Q: What does ML-r2SCAN+rVV10 give for Rb3NdAs2S8 (C2/c, #15)?
A: The distance to the next conduction band is 0.20 eV.

Q: What does ML-DFT (r2SCAN) give for Ba2InGaO5 (Imma, #74)?
A: The Young's modulus is 139 GPa.

Task: estimate the ML-DFT (r2SCAN) result for Zr2Zn7Ge (P-4m2, #115).
Answer: unscreened plasma energy of free electrons 4.06 eV

Task: estimate the ML-r2SCAN + SOC result for Li3Ti3Si3Rh3C (F-43m).
Answer: r2SCAN gap with the coupling 0.84 eV

Q: What does ML-r2SCAN+rVV10 shifted to the HSE06 gap give for Sb4H6IN4Cl (P1, #1)?
A: The Abbe number is 9.5.

Task: estimate the ML-hybrid DFT (HSE06) result for K2NaYBr6 (Fm-3m, #225).
Answer: estimated least direct gap 5.45 eV

Q: What does ML-DFT (r2SCAN) give for CaIn3Ni7Ir3 (Cmc2_1, #36)?
A: The sunlight absorbed by an opaque piece is 35.9 %.

Q: What does ML-DFT (r2SCAN) give for Li6PS5I (Cc)?
A: The estimated least direct gap with spin-orbit coupling is 2.73 eV.

Task: estimate the ML-r2SCAN+U shifted to the HSE06 gap result for PrCoO3 (Pnma).
Answer: Abbe number 8.1

Task: estimate the ML-r2SCAN and HSE06 result for Gd3AgGeS7 (P63).
Answer: ionic permittivity 9.2

Task: estimate the ML-hybrid DFT (HSE06) result for CaMg3ZnTeS3O4 (P-1).
Answer: volume 16.7 Å³ per atom

Task: estimate the ML-DFT (r2SCAN) result for Ca8Rh2Te3 (Cmmm, #65).
Answer: interband ε2 (2 eV) 7.9

Task: estimate the ML-r2SCAN+U+rVV10 result for NiS2O6F2 (P-3, #147).
Answer: zero point energy 94 meV/atom

Q: What does ML-DFT (r2SCAN) give for SrPdAl2Sn (P2/m, #10)?
A: The elastic constant (C33) is 108 GPa.

Q: What does ML-r2SCAN+rVV10 shifted to the HSE06 gap give for Ba2AgUS5 (Cmc2_1, #36)?
A: The refractive index at 589 nm is 2.82.

Q: What does ML-r2SCAN and HSE06 give for Pr3Lu13O24 (R3, #146)?
A: The size of hydrostatic d is 0.37 pC/N.

Q: What does ML-r2SCANh give for ZrGe7O16 (C2, #5)?
A: The net moment is 0.000 μB per atom.

Q: What does ML-DFT (r2SCAN) give for Ta4Ti2PCl (Pm, #6)?
A: The highest plasma frequency is 2.35 eV.

Task: estimate the ML-DFT (r2SCAN) result for CaAgScF6 (P42nm).
Answer: electron polaron binding 201 meV

Task: estimate the ML-DFT (r2SCAN) result for CaCu2Sn2 (I4/mmm, #139).
Answer: least unscreened plasma energy over polarisations 5.54 eV

Task: estimate the ML-DFT (r2SCAN) result for Mn5Co4Ru (P4/mmm, #123).
Answer: resistivity times mean free path 12.7 ×10⁻¹⁶ Ω m²

Q: What does ML-HSE06+D3 give for AgMg2InSe4 (I-42m, #121)?
A: The estimated least direct gap is 2.31 eV.

Q: What does ML-DFT (r2SCAN) give for Zr6RhAs2 (P-62m, #189)?
A: The plasmonic quality −ε1/ε2 at 633 nm is 0.10.

Q: What does ML-DFT (r2SCAN) give for YGe3 (P3m1, #156)?
A: The widest phonon gap is 5 cm-1.

Q: What does ML-r2SCAN+rVV10 give for a film of TiAl(001) [P4/mmm] on Co2MnAl(100) [Fm-3m]?
A: The shortest distance across is 2.38 Å.

Q: What does ML-r2SCAN+rVV10 give for V3O6(PO4) (P-4m2, #115)?
A: The gap slope with pressure is -15 meV/GPa.

Task: estimate the ML-DFT (r2SCAN) result for Y3Hf5Sn2Ir4Pt18 (P4/mmm, #123).
Answer: unscreened plasma energy of free electrons 2.83 eV

Q: What does ML-r2SCAN+rVV10 give for La4O3S3 (Pmc2_1, #26)?
A: The cohesive energy with spin-orbit coupling is 6.61 eV/atom.

Task: estimate the ML-r2SCAN+rVV10 shifted to the HSE06 gap result for K7O2BrI2 (I4/mmm, #139).
Answer: efficiency of an ideal solar cell 0.5 μm thick by direct absorption 11.6 %

Task: estimate the ML-r2SCAN+rVV10 result for Ca2SiAsP (Pmmn, #59).
Answer: resistivity times mean free path 32.5 ×10⁻¹⁶ Ω m²

Task: estimate the ML-r2SCAN+U shifted to the HSE06 gap result for nickel orthotellurate (P-42m, #111).
Answer: birefringence at 589 nm 0.0222

Task: estimate the ML-DFT (r2SCAN) result for BaIn2SnGe (I4mm, #107).
Answer: formation energy with spin-orbit coupling -0.42 eV/atom